Surrogate-model predictions

Formula	Method	Remark	Result
film of rhombohedral NiS(11-20) on cubic CuI(100)	surrogate r²SCAN+rVV10	this method failed a lab check: work of separation	work of separation per unit area 0.5 J m-2
film of hexagonal Pt2Si3(0001) on cubic K2SnCl6(110)	surrogate r²SCAN+rVV10	this method failed a lab check: work of separation	work of separation per unit area 0.5 J m-2
film of cubic LaH2(111) on cubic YSe(100)	surrogate r²SCAN+rVV10	-	work of separation per unit area 0.9 J m-2
film of cubic Cu3TaS4(100) on tetragonal Cu2HgGeS4(001)	surrogate r²SCAN+rVV10	-	work of separation per unit area 1 J m-2
film of orthorhombic Cr3C2(001) on orthorhombic YCrO3(100)	surrogate r²SCAN+rVV10	this method failed a lab check: work of separation	work of separation per unit area 2.5 J m-2
film of cubic GdSb(100) on orthorhombic Nb2C(100)	surrogate r²SCAN+rVV10	-	work of separation per unit area 2.9 J m-2
film of cubic YPt2(110) on cubic PdAs2(110)	surrogate r²SCAN+rVV10	-	work of separation per unit area 2.7 J m-2
Rh(001) on SrSnO3(001) (orthorhombic perovskite structure)	surrogate r²SCAN+rVV10	this method failed a lab check: a work of adhesion's change between two substrates	interface separation energy 2.3 J m-2
Fd-3m Bi2Ru2O7(100) on Cmce Bi2TeO6(010)	surrogate r²SCAN+rVV10	this method failed a lab check: work of separation	work of separation per unit area 1.4 J m-2
film of cubic Na(100) on orthorhombic Pd2B(010)	surrogate r²SCAN+rVV10	-	work of separation per unit area 1.8 J m-2
film of tetragonal CuInS2(110) on orthorhombic Bi2S3(100)	surrogate r²SCAN+rVV10	-	work of separation per unit area 0.4 J m-2
film of cubic NdSb(100) on monoclinic ZnV2O6(001)	surrogate r²SCAN+rVV10	this method failed a lab check: work of separation	work of separation per unit area 1.2 J m-2
film of cubic Li(111) on cubic Ni3Si(110)	surrogate r²SCAN+rVV10	-	work of separation per unit area 2.7 J m-2
film of tetragonal TaTe4(100) on tetragonal Ta2B(101)	surrogate r²SCAN+rVV10	-	work of separation per unit area 2.2 J m-2
film of cubic AgI(110) on cubic GaAs(110)	surrogate r²SCAN+rVV10	-	work of separation per unit area 0.4 J m-2
Imm2 Cu2GeTe3(121) on P63/mmc Ti2AlC(0001)	surrogate r²SCAN+rVV10	-	work of separation per unit area 3.2 J m-2
film of orthorhombic PdSi(101) on tetragonal RuO2(100)	surrogate r²SCAN+rVV10	-	work of separation per unit area 2.4 J m-2
F-43m SiC(111)A on P4/mbm RbAlF4(100)	surrogate r²SCAN+rVV10	-	work of separation per unit area 1 J m-2
film of hexagonal Be(0001) on orthorhombic NiSi(011)	surrogate r²SCAN+rVV10	-	work of separation per unit area 2.6 J m-2
rock salt-type CaO(001)/CuAu(101) interface	surrogate r²SCAN+rVV10	this method failed a lab check: a work of adhesion's change between two substrates	interface separation energy 0.9 J m-2
I4/mmm Pt2Si(112) on P63/mmc PdTe(10-10)	surrogate r²SCAN+rVV10	-	work of separation per unit area 1.9 J m-2
film of tetragonal Ta2Ni(110) on rhombohedral Ag3AsS3(11-20)	surrogate r²SCAN+rVV10	this method failed a lab check: work of separation	work of separation per unit area 3.2 J m-2
film of cubic CuI(110) on TiO2(110) (P42/mnm)	surrogate r²SCAN+rVV10	-	work of separation per unit area 0.3 J m-2
film of tetragonal NbRu(101) on hexagonal NbN(10-12)	surrogate r²SCAN+rVV10	-	work of separation per unit area 4.1 J m-2